Estimated by a model fitted to DFT

{"compound": "NiSi(011) (Pnma)/LaZn(110) (Pm-3m) junction", "method": "surrogate r2SCAN+rVV10", "ideal work of separation [J m-2]": 3.1}
{"compound": "P63/mmc AuSn(0001) on P4/nmm BiOF(001)", "method": "surrogate r2SCAN+rVV10", "remark": "this method failed a lab check: work of separation", "ideal work of separation [J m-2]": 0.34}